All values below are estimates from a machine-learned model of what the named method would give, not calculations or measurements. Some random noise has been added.

What does ML-HSE06 give for the interstitial detachment energy (cost of moving the added interstitial far from the cluster, all species neutral) of the vacancy-dopant cluster Ga4V in germanium with zirconium at an interstitial site attached? about 2.0 eV.
System: a monovacancy with three Se and one In substituted in its first shell in diamond-cubic Ge (Fd-3m) (remark: all defects neutral); functional: ML-HSE06; total cluster binding energy: 7.0 eV.
Property: pairing energy (isolated defects minus complex) for neutral defects; system: a complex of a substitutional rhenium impurity and a substitutional cadmium impurity (Re_Ge–Cd_Ge) in diamond-cubic Ge (Fd3̄m, no. 227); ML-HSE06 value: 0.42 eV.
According to ML-HSE06, the binding energy (positive if they attract) (between neutral defects) for the gold–yttrium complex (Au_Si–Y_Si) in zinc-blende SiGe (alloy in an ordered configuration) equals 0.57 eV.
In ML-HSE06, the Eb (neutral pair from neutral constituents, > 0 is attractive) associated with Cr on Ge's site next to Li on Ge's site in diamond-cubic Ge (Fd-3m) is about 1.3 eV.
Modelling interstitial Pd next to interstitial Ru in ZnTe (F-43m) with ML-HSE06, one finds that the E_bind (energy cost of separating the pair) for neutral defects is about 0.64 eV.
In the case of a film of Au(111) on VC(001) with 8.2 oxygen atoms per square nanometre at the interface (remark: this method has passed no lab check, and failed one on pairs that react), the relaxed separation work (lower of the values for leaving the impurity on the film or on the substrate) from ML-r²SCAN+rVV10 is 0.22 J/m^2.
Here the interfacial dopant segregation energy for sulfur occupying one Si site at the interface of Si(001) with an overlayer of Pd$_{3}$B (relaxed from COD 1511295) (remark: an idealized interface) is given by ML-r²SCAN as about -2.3 eV.
